Machine-learning estimates, not calculations

estimated HSE06 gives K substituting for Hf in the first coordination shell of the C-on-O substitution in polar orthorhombic HfO2 (remark: shallow levels aren't counted) a E(+4/+3) − E_VBM of 1.08 eV.